These calculated values have been blurred a little, so none is exact

approximate HSE predicts that a pair made of an Al-on-Si substitution and a Sc-on-Si substitution in 4H-silicon carbide (space group #186) has a binding energy (positive if they attract) (Al_Si(-1) + Sc_Si(-1) → Al_Si–Sc_Si(-2)) of -0.58 eV.
approximate HSE gives a pair made of a Sr-on-Hf substitution and F at an interstitial site in monoclinic hafnium oxide (space group #14) (remark: Sr_Hf–F_i(0) can rearrange into a lower defect; the host may rearrange around Sr_Hf–F_i(0); Sr_Hf–F_i can rearrange into a lower defect; the host may rearrange around Sr_Hf(0); the host may rearrange around F_i(0); F_i can rearrange into a lower defect) a binding energy (positive if they attract) (between neutral defects) of 2.23 eV.